YAu2InGa in P4/nmm, tetragonal was studied in ML-r²SCAN+rVV10, where its estimated bandgap equals 0.00 eV.